Crystal; Space group; System; Functional; Work function [eV]
Li2Ca6Al; P42/mnm; (110) surface; ML-DFT-r2SCAN; 2.83